# Properties predicted by machine learning for real and hypothetical materials (not calculations)

We ran ML-r2SCAN+rVV10 shifted to the HSE06 gap on trigonal TlUCl₆ in P3̄1c and found that its long-wavelength index of refraction is 1.90.
We ran ML-r2SCAN+rVV10 shifted to the HSE06 gap on triclinic TeSe in P1 and found that its long-wavelength index of refraction is 4.18.
When monoclinic BaMnAt₆ in C2/c is calculated with ML-r2SCAN+U+rVV10 shifted to the HSE06 gap, the long-wavelength index of refraction is 3.01.
We ran ML-r2SCAN+rVV10 shifted to the HSE06 gap on triclinic H₁₆C₁₆SN₂O₃ in P1̄ and found that its long-wavelength index of refraction is 1.86.
When monoclinic Li₂HTeSO₅F₃ in P2₁/c is calculated with ML-r2SCAN shifted to the HSE06 gap, the long-wavelength index of refraction is 1.65.
When TaVBi3SbO12 in P312 is calculated with ML-r2SCAN shifted to the HSE06 gap, the long-wavelength index of refraction is 2.35.
When monoclinic C₆H₁₆Cl₂Br₂Pd in Cc is calculated with ML-r2SCAN+rVV10 shifted to the HSE06 gap, the long-wavelength index of refraction is 1.75.
We ran ML-r2SCAN shifted to the HSE06 gap on triclinic AgCu(AlF₄)F₂ in P1 and found that its long-wavelength index of refraction is 1.522.
When monoclinic Ag₂Ca₂Se₃ in C2/m is calculated with ML-r2SCAN+rVV10 shifted to the HSE06 gap, the long-wavelength index of refraction is 2.56.
When triclinic NiNb₂Se₂O₁₀ in P1̄ is calculated with ML-r2SCAN+U shifted to the HSE06 gap, the long-wavelength index of refraction is 2.12.
When monoclinic Cu₂Zn₃S₄ in P2₁ is calculated with ML-r2SCAN+rVV10 shifted to the HSE06 gap, the long-wavelength index of refraction is 2.51.
We ran ML-r2SCAN+rVV10 shifted to the HSE06 gap on CsOsCl6 in R-3 and found that its long-wavelength index of refraction is 2.15.